- AlP0.8125Sb0.1875/Si0.4375Ge0.5625 on Si(110): ML-HSE06+SOC (remark: this method failed a lab check) valence band step from Si0.4375Ge0.5625 to AlP0.8125Sb0.1875 -0.69 eV
- Mg0.3125Zn0.6875S0.3125Se0.6875/Si0.4375Ge0.5625 heterostructure, pseudomorphic on Ge(110): ML-HSE06+SOC (remark: this method failed a lab check) valence band step from Si0.4375Ge0.5625 to Mg0.3125Zn0.6875S0.3125Se0.6875 -1.71 eV
- In0.5625Ga0.4375As/In0.1875Al0.0625Ga0.75Sb on In0.6875Al0.3125As(001): ML-HSE06+SOC (remark: this method failed a lab check) valence band step from In0.1875Al0.0625Ga0.75Sb to In0.5625Ga0.4375As -0.77 eV
- In0.1875Ga0.8125P/In0.25Al0.75P heterostructure, pseudomorphic on GaAs(110): ML-HSE06+SOC (remark: this method failed a lab check) valence band step from In0.25Al0.75P to In0.1875Ga0.8125P 0.43 eV
- MgS0.8125Te0.1875/In0.5Al0.5As0.0625P0.9375 on InP(001): ML-HSE06+SOC (remark: this method failed a lab check) valence band step from In0.5Al0.5As0.0625P0.9375 to MgS0.8125Te0.1875 -0.88 eV
- Al0.6875Ga0.3125Sb/InP0.6875Sb0.3125 heterostructure, pseudomorphic on GaSb(001): ML-HSE06+SOC (remark: this method failed a lab check) valence band step from InP0.6875Sb0.3125 to Al0.6875Ga0.3125Sb 0.20 eV
- In0.25Ga0.75As0.25Sb0.75/In0.0625Al0.9375As0.375Sb0.625 heterostructure, pseudomorphic on InAs(001): ML-HSE06+SOC (remark: this method failed a lab check) valence band step from In0.0625Al0.9375As0.375Sb0.625 to In0.25Ga0.75As0.25Sb0.75 0.48 eV
- In0.1875Al0.25Ga0.5625As/GaAs heterostructure, pseudomorphic on Al0.25Ga0.75As(001): ML-HSE06+SOC (remark: this method failed a lab check) valence band step from GaAs to In0.1875Al0.25Ga0.5625As -0.07 eV
- InAs0.1875P0.8125/In0.0625Al0.25Ga0.6875As0.4375Sb0.5625 heterostructure, pseudomorphic on GaSb(001): ML-HSE06+SOC (remark: this method failed a lab check) valence band step from In0.0625Al0.25Ga0.6875As0.4375Sb0.5625 to InAs0.1875P0.8125 -0.54 eV
- In0.8125Al0.1875As/AlP0.125Sb0.875 heterostructure, pseudomorphic on In0.75Al0.25As(001): ML-HSE06+SOC (remark: this method failed a lab check) valence band step from AlP0.125Sb0.875 to In0.8125Al0.1875As -0.32 eV
- In0.375Ga0.625As0.6875Sb0.3125/In0.125Al0.3125Ga0.5625As0.1875Sb0.8125 heterostructure, pseudomorphic on InP(001): ML-HSE06+SOC (remark: this method failed a lab check) valence band step from In0.125Al0.3125Ga0.5625As0.1875Sb0.8125 to In0.375Ga0.625As0.6875Sb0.3125 -0.25 eV
- In0.5Al0.5As0.9375Sb0.0625/In0.875Ga0.125As heterostructure, pseudomorphic on InP(001): ML-HSE06+SOC (remark: this method failed a lab check) valence band step from In0.875Ga0.125As to In0.5Al0.5As0.9375Sb0.0625 -0.27 eV
- AlAs0.3125P0.6875/In0.25Ga0.75Sb heterostructure, pseudomorphic on GaAs0.4375Sb0.5625(001): ML-HSE06+SOC (remark: this method failed a lab check) valence band step from In0.25Ga0.75Sb to AlAs0.3125P0.6875 -1.42 eV
- In0.1875Ga0.8125As/In0.875Al0.125As0.875Sb0.125 on In0.9375Ga0.0625As(110): ML-HSE06+SOC (remark: this method failed a lab check) valence band step from In0.875Al0.125As0.875Sb0.125 to In0.1875Ga0.8125As 0.10 eV
- In0.875Al0.125As0.3125P0.6875/In0.1875Al0.8125As heterostructure, pseudomorphic on InP(001): ML-HSE06+SOC (remark: this method failed a lab check) valence band step from In0.1875Al0.8125As to In0.875Al0.125As0.3125P0.6875 -0.01 eV
- In0.125Al0.875As/AlAs0.75P0.25 heterostructure, pseudomorphic on GaAs(001): ML-HSE06+SOC (remark: this method failed a lab check) valence band step from AlAs0.75P0.25 to In0.125Al0.875As 0.23 eV
- In0.875Ga0.125As/MgS0.75Te0.25 on In0.375Al0.625As(001): ML-HSE06+SOC (remark: this method failed a lab check) valence band step from MgS0.75Te0.25 to In0.875Ga0.125As 1.34 eV
- Zn0.4375Cd0.3125Mg0.25S0.125Te0.875/Al0.125Ga0.875As0.3125Sb0.6875 on AlAs0.375Sb0.625(001): ML-HSE06+SOC (remark: this method failed a lab check) valence band step from Al0.125Ga0.875As0.3125Sb0.6875 to Zn0.4375Cd0.3125Mg0.25S0.125Te0.875 -0.67 eV
- In0.5625Ga0.4375As/Cd0.875Mg0.125S on GaAs(001): ML-HSE06+SOC (remark: this method failed a lab check) valence band step from Cd0.875Mg0.125S to In0.5625Ga0.4375As 1.63 eV
- Hg0.3125Cd0.6875Te/Hg0.3125Cd0.625Mg0.0625Se0.0625Te0.9375 heterostructure, pseudomorphic on CdTe(110): ML-HSE06+SOC (remark: this method failed a lab check) valence band step from Hg0.3125Cd0.625Mg0.0625Se0.0625Te0.9375 to Hg0.3125Cd0.6875Te 0.05 eV
- CdSe/GaSb heterostructure, pseudomorphic on GaSb(001): ML-HSE06+SOC (remark: this method failed a lab check) valence band step from GaSb to CdSe -1.42 eV
- In0.9375Ga0.0625As0.5625P0.4375/Al0.4375Ga0.5625As heterostructure, pseudomorphic on InP(001): ML-HSE06+SOC (remark: this method failed a lab check) valence band step from Al0.4375Ga0.5625As to In0.9375Ga0.0625As0.5625P0.4375 -0.04 eV
- Si0.4375Ge0.5625/Si0.9375Ge0.0625 heterostructure, pseudomorphic on GaP(001): ML-HSE06+SOC (remark: this method failed a lab check) valence band step from Si0.9375Ge0.0625 to Si0.4375Ge0.5625 0.53 eV
- Ge/Al0.5Ga0.5As0.6875Sb0.3125 on GaAs(110): ML-HSE06+SOC (remark: this method failed a lab check) valence band step from Al0.5Ga0.5As0.6875Sb0.3125 to Ge 0.38 eV
- In0.3125Al0.6875As/In0.125Ga0.875As0.875P0.125 heterostructure, pseudomorphic on Si0.3125Ge0.6875(001): ML-HSE06+SOC (remark: this method failed a lab check) valence band step from In0.125Ga0.875As0.875P0.125 to In0.3125Al0.6875As -0.23 eV
- In0.875Al0.125P/In0.125Al0.875P0.5625Sb0.4375 on InAs(001): ML-HSE06+SOC (remark: this method failed a lab check) valence band step from In0.125Al0.875P0.5625Sb0.4375 to In0.875Al0.125P -0.31 eV
- In0.125Ga0.875As/AlAs0.5Sb0.5 heterostructure, pseudomorphic on InP(110): ML-HSE06+SOC (remark: this method failed a lab check) valence band step from AlAs0.5Sb0.5 to In0.125Ga0.875As 0.14 eV
- In0.6875Ga0.3125As0.75P0.25/In0.375Ga0.625P heterostructure, pseudomorphic on InP(001): ML-HSE06+SOC (remark: this method failed a lab check) valence band step from In0.375Ga0.625P to In0.6875Ga0.3125As0.75P0.25 0.12 eV
- In0.375Ga0.625As0.8125P0.1875/GaAs0.875P0.125 heterostructure, pseudomorphic on Ge(110): ML-HSE06+SOC (remark: this method failed a lab check) valence band step from GaAs0.875P0.125 to In0.375Ga0.625As0.8125P0.1875 0.14 eV
- Al0.125Ga0.875As0.5625Sb0.4375/InP heterostructure, pseudomorphic on InP(110): ML-HSE06+SOC (remark: this method failed a lab check) valence band step from InP to Al0.125Ga0.875As0.5625Sb0.4375 0.76 eV
- Mg0.1875Cd0.125Zn0.6875O/GaN heterostructure, pseudomorphic on ZnO(10−10): ML-HSE06+SOC (remark: this method failed a lab check) valence band step from GaN to Mg0.1875Cd0.125Zn0.6875O -0.12 eV
- CdS0.375Se0.625/In0.375Al0.4375Ga0.1875As0.4375Sb0.5625 heterostructure, pseudomorphic on GaSb(001): ML-HSE06+SOC (remark: this method failed a lab check) valence band step from In0.375Al0.4375Ga0.1875As0.4375Sb0.5625 to CdS0.375Se0.625 -1.18 eV